Predictions of a model fitted to DFT for known or invented materials

Formula; Space group; Case; Theory; Ionization energy [eV]
B₄N (010); Cc; -; ML-r²SCAN; 5.2
NaCaI₃ (111); Fddd; -; ML-r²SCAN; 6.4
Na₂ZrBr₆ (001); P1̄; -; ML-r2SCAN+rVV10; 7.3
BiCrTiO6; P42nm; (100) surface; ML-r²SCAN; 6.7
Ra₈PtZr₇O₂₄ (101̄2); P3̄m1; -; ML-r²SCAN; 4.0
Li₈Sb₂Po (111); C2; -; ML-r²SCAN; 3.6
C₉H₁₅NO₄ (110); I4̄m2; -; ML-r²SCAN; 6.0
KAgTiF₆ (112̄2); P312; -; ML-r²SCAN; 6.5
SnONH (112̄0); R3m; -; ML-r2SCAN+rVV10; 6.0
Rb2AsSe2; C2/m; (110) surface; ML-r²SCAN; 3.7
LiSeO₃Cl (001); C2/m; -; ML-r²SCAN; 8.4
AgCd2GaO4; Pmn21; (110) surface; ML-r2SCAN+rVV10; 5.7
Ca₃Hf₂O₇ (110); Cmcm; -; ML-r2SCAN+U+rVV10; 5.6
SiAsSe (012); P1̄; -; ML-r2SCAN+rVV10; 5.5
FrCeCuTe₃ (131); Cmcm; -; ML-r2SCAN+rVV10; 4.3
GeS (010); Cmcm; -; ML-r2SCAN+rVV10; 4.8